Task: estimate the ML-DD-RSH-CAM result for F on As's site in BaSrAsF (P4/nmm) (remark: further charges may be stable).
Answer: (+1/0) charge transition level above the VBM 1.77 eV

Task: estimate the ML-r2SCAN with HSE06 band edges result for a phosphorus vacancy defect in Zn2GeSiP4 (P1, #1) (remark: further charges may be stable).
Answer: (+1/0) charge transition level above the VBM 0.74 eV

Q: What does ML-r2SCAN with HSE06 band edges give for titanium on the yttrium site in YAl3N4 (Pm, #6) (remark: further charges may be stable)?
A: The (+1/0) charge transition level above the VBM is 3.12 eV.

Task: estimate the ML-DD-RSH-CAM result for zirconium on the gallium site in digallium pentatelluride (I4/m, #87) (remark: further charges may be stable).
Answer: (+1/0) charge transition level above the VBM 1.23 eV

Task: estimate the ML-HSE06 hybrid DFT result for N on Se's site in La10Se19 (P42/n) (remark: further charges may be stable).
Answer: (+1/0) charge transition level above the VBM 0.05 eV

Q: What does ML-r2SCAN with HSE06 band edges give for chromium on the calcium site in orthorhombic CaGe2O5 (remark: further charges may be stable)?
A: The (+1/0) charge transition level above the VBM is 3.23 eV.

Q: What does ML-r2SCAN with HSE06 band edges give for samarium on the silver site in silver tantalate (R-3c, #167) (remark: further charges may be stable; 4f levels left out)?
A: The (+1/0) charge transition level above the VBM is 3.43 eV.

Q: What does ML-HSE06 hybrid DFT give for S on N's site in AlN (P63mc) (remark: further charges may be stable)?
A: The (+1/0) charge transition level above the VBM is 5.35 eV.

Task: estimate the ML-DD-RSH-CAM result for niobium on the hafnium site in Hf2SeO6 (C2/m, #12) (remark: further charges may be stable).
Answer: (+1/0) charge transition level above the VBM 3.13 eV

Q: What does ML-r2SCAN with HSE06 band edges give for the zinc self-interstitial in CdZn3Te4 (I-42m, #121) (remark: further charges may be stable)?
A: The (+1/0) charge transition level above the VBM is 1.40 eV.

Q: What does ML-r2SCAN with HSE06 band edges give for nickel on the cobalt site in cobalt(III) oxide (Pbcn, #60) (remark: further charges may be stable)?
A: The (+1/0) charge transition level above the VBM is 1.07 eV.

Task: estimate the ML-r2SCAN with HSE06 band edges result for zirconium on the mercury site in Cu2HgSnSe4 (I-42m, #121) (remark: further charges may be stable).
Answer: (+1/0) charge transition level above the VBM 0.30 eV

Task: estimate the ML-r2SCAN with HSE06 band edges result for Ge vacancy in MgGe2O5 (Cmcm) (remark: further charges may be stable).
Answer: (+1/0) charge transition level above the VBM 1.46 eV

Task: estimate the ML-r2SCAN with HSE06 band edges result for aluminum on the germanium site in SrCa3Ge2 (Pmc21, #26) (remark: further charges may be stable).
Answer: (+1/0) charge transition level above the VBM 0.03 eV

Task: estimate the ML-HSE06 hybrid DFT result for Zn on Ge's site in CaThGeTe2S2 (R-3m) (remark: further charges may be stable).
Answer: (+1/0) charge transition level above the VBM 0.05 eV

Q: What does ML-DD-RSH-CAM give for Se vacancy in SrSe3 (P-421m) (remark: further charges may be stable)?
A: The (+1/0) charge transition level above the VBM is 0.39 eV.

Task: estimate the ML-r2SCAN with HSE06 band edges result for a vanadium vacancy defect in Ga4V2O11 (P-1, #2) (remark: further charges may be stable).
Answer: (+1/0) charge transition level above the VBM 1.62 eV

Task: estimate the ML-HSE06 hybrid DFT result for nitrogen on the oxygen site in Mg6SnO8 (Fm-3m, #225) (remark: further charges may be stable).
Answer: (+1/0) charge transition level above the VBM 1.09 eV

Q: What does ML-DD-RSH-CAM give for In on Be's site in Be2PtWO6 (R-3m) (remark: further charges may be stable)?
A: The (+1/0) charge transition level above the VBM is 2.14 eV.

Q: What does ML-r2SCAN with HSE06 band edges give for F on O's site in CaIn2O4 (Fd-3m) (remark: further charges may be stable)?
A: The (+1/0) charge transition level above the VBM is 3.52 eV.

Q: What does ML-r2SCAN+rVV10 with HSE06 band edges give for lanthanum on the zinc site in CdZnSe2 (P-4m2, #115) (remark: further charges may be stable)?
A: The (+1/0) charge transition level above the VBM is 1.83 eV.

Task: estimate the ML-HSE06 hybrid DFT result for niobium on the zirconium site in zirconium molybdate (P-31c, #163) (remark: further charges may be stable).
Answer: (+1/0) charge transition level above the VBM 3.64 eV

Q: What does ML-HSE06 hybrid DFT give for sulfur on the nitrogen site in barium azide (P21/m, #11) (remark: further charges may be stable)?
A: The (+1/0) charge transition level above the VBM is 2.16 eV.

Task: estimate the ML-r2SCAN with HSE06 band edges result for As on Si's site in Sr2Si (Pnma) (remark: further charges may be stable).
Answer: (+1/0) charge transition level above the VBM 0.80 eV